Estimates for ideal, clean interfaces

| Crystal | Functional | Remark | Interface separation energy [J/m²] |
|---|---|---|---|
| P63/mmc Tm(10-10) on P42/mnm MoO2(101) | estimated r2SCAN+rVV10 | - | 4.39 |
| P-6m2 MoP(10-11) on Cmcm HfTe5(010) | estimated r2SCAN+rVV10 | - | 0.97 |
| P4/mcc NbTe4(100) on I4/m Ti4O5(001) | estimated r2SCAN+rVV10 | - | 1.13 |
| cubic HfW2(111)/fcc Ac(111) | estimated r2SCAN+rVV10 | - | 3.1 |
| NaCl-type ThGe(100)/hexagonal NbN(10-10) | estimated r2SCAN+rVV10 | - | 1.89 |
| R-3m La2GeI2(0001) on P4/nmm BaHBr(001) | estimated r2SCAN+rVV10 | - | 0.18 |
| tetragonal FePt(001)/cubic TaN(100) | estimated r2SCAN+rVV10 | - | 3.39 |
| orthorhombic AuSn4(001)/tetragonal AgInSe2(101) | estimated r2SCAN+rVV10 | this method failed a lab check: work of separation | 0.57 |
| P6/mmm CoSn(20-21) on Pnnm CrB4(001) | estimated r2SCAN+rVV10 | - | 3.2 |
| cubic TmMg(100)/cubic YbHg(110) | estimated r2SCAN+rVV10 | - | 2.18 |
| Pm-3m BaMoO3(100) on Im-3m W(100) | estimated r2SCAN+rVV10 | - | 3.61 |
| P4/mmm PdHg(110) on Pm-3m SrTl(110) | estimated r2SCAN+rVV10 | - | 1.68 |